Values estimated by a neural network for materials that may not exist (not first-principles results).

## Zr4In2BN (P-3m1)
ML-r2SCAN results
Im ε_inter at ħω = 0.75 eV: 31

## Pt12Zn5 (I4/m)
ML-r2SCAN results
Im ε_inter at ħω = 0.75 eV: 72

## Zr10Ag8SnRh (Pmm2)
ML-r2SCAN results
Im ε_inter at ħω = 0.75 eV: 58

## Ca3Cu2 (Cmc21)
ML-r2SCAN+rVV10 results
Im ε_inter at ħω = 0.75 eV: 52

## Ce2ZrIn9Ir2Rh (P-42m)
ML-r2SCAN results
Im ε_inter at ħω = 0.75 eV: 40

## Ni6SnSi (P4/mmm)
ML-r2SCAN results
Im ε_inter at ħω = 0.75 eV: 55

## Hf10Ta5Ti5Co6Si6 (P3m1)
ML-r2SCAN results
Im ε_inter at ħω = 0.75 eV: 46

## La3NiPd2 (P21/m)
ML-r2SCAN results
Im ε_inter at ħω = 0.75 eV: 38

## intermetallic La3Ga4Mg7 (C2/m)
ML-r2SCAN results
Im ε_inter at ħω = 0.75 eV: 45

## La5Sb4N (I4/mmm)
ML-r2SCAN+rVV10 results
Im ε_inter at ħω = 0.75 eV: 8

## HfMg2Sc2Si5 (Pmma)
ML-r2SCAN results
Im ε_inter at ħω = 0.75 eV: 39

## calcium tin arsenide (CaSn2As2) (R-3m)
ML-r2SCAN+rVV10 results
Im ε_inter at ħω = 0.75 eV: 5

## YSi2 (yttrium disilicide) (P6/mmm)
ML-r2SCAN results
Im ε_inter at ħω = 0.75 eV: 46

## samarium palladium germanide (Sm3Pd4Ge4) (Immm)
ML-r2SCAN results
Im ε_inter at ħω = 0.75 eV: 35

## Ca3YAu4 (Im-3m)
ML-r2SCAN results
Im ε_inter at ħω = 0.75 eV: 11

## yttrium indium phosphide (YIn7P2) (I4/mmm)
ML-r2SCAN results
Im ε_inter at ħω = 0.75 eV: 63